Q: What does ML-r2SCAN+rVV10 with HSE06 band edges give for tetragonal V3B2 (110)/rhombohedral RbNdS2 (10-14) (remark: this method failed a lab check; 4f levels left out)?
A: The electron injection barrier is 0.33 eV.